Machine-learning estimates, not calculations

[ML-estimated HSE06] zinc-blende Si0.5Ge0.5, hydrogen interstitial next to indium replacing germanium, ordered alloy: association energy ((In_Ge–H_i)′′ formed from In_Ge′ + H_i′, positive = bound) = -0.27 eV
[ML-predicted HSE06] C (Fd-3m), Sc on C's site next to Sn on C's site: association energy ((Sc_C–Sn_C)• formed from Sc_C• + Sn_C×, positive = bound) = 4.34 eV
[surrogate HSE06] AlN (aluminum nitride), aluminum vacancy defect next to bromine replacing nitrogen: association energy ((Br_N–Vac_Al)′′′ formed from Br_N× + Vac_Al′′′, positive = bound) = 2.58 eV
[surrogate HSE06] tetragonal SrTiO3 (I4/mcm), Ga on Sr's site next to Si on O's site: association energy ((Ga_Sr–Si_O)••••• formed from Ga_Sr• + Si_O••••, positive = bound) = 1.36 eV
[estimated HSE06] h-boron nitride (P63/mmc), zirconium replacing boron next to tin replacing boron: association energy ((Sn_B–Zr_B)× formed from Sn_B′ + Zr_B•, positive = bound) = 1.71 eV
[ML-predicted HSE06] ZnO (zinc oxide), copper replacing zinc next to calcium replacing zinc: association energy (Fermi level at the conduction band minimum, positive = bound) = 0.08 eV
[ML-predicted HSE06] c-indium oxide, yttrium replacing indium next to carbon replacing indium: association energy (neutral defects, positive = bound) = 0.42 eV
[ML-estimated HSE06] molybdenite (molybdenum disulfide) (P63/mmc), nitrogen replacing sulfur next to calcium replacing molybdenum: association energy ((Ca_Mo–N_S)′ formed from Ca_Mo′ + N_S×, positive = bound) = 0.86 eV
[ML-predicted HSE06] ZnTe (zinc telluride), niobium replacing zinc next to carbon replacing zinc: association energy ((C_Zn–Nb_Zn)′ formed from C_Zn× + Nb_Zn′, positive = bound) = 0.59 eV
[ML-HSE06] alpha-alumina, oxygen self-interstitial next to tellurium replacing oxygen: association energy ((Te_O–O_i)••• formed from Te_O•• + O_i•, positive = bound) = 1.59 eV
[surrogate HSE06] Si (silicon), cobalt substitutional next to a silver substitutional: association energy (Fermi level in the middle of the gap, positive = bound) = 1.36 eV
[ML-estimated HSE06] quartz-type germanium dioxide, nickel interstitial next to zirconium replacing germanium: association energy ((Zr_Ge–Ni_i)× formed from Zr_Ge× + Ni_i×, positive = bound) = 0.19 eV
[estimated HSE06] cubic yttrium oxide, germanium replacing yttrium next to barium replacing yttrium: association energy (Fermi level in the middle of the gap, positive = bound) = 0.75 eV
[ML-predicted HSE06] monoclinic HfO2 (P21/c), Ta on Hf's site next to interstitial Be: association energy ((Ta_Hf–Be_i)••• formed from Ta_Hf• + Be_i••, positive = bound) = -0.35 eV
[ML-predicted HSE06] GaN (gallium nitride), scandium replacing gallium next to phosphorus replacing gallium: association energy ((P_Ga–Sc_Ga)•• formed from P_Ga•• + Sc_Ga×, positive = bound) = 0.19 eV
[ML-predicted HSE06] GaAs (gallium arsenide), antimony replacing gallium next to sodium replacing gallium: association energy (Fermi level in the middle of the gap, positive = bound) = 1.07 eV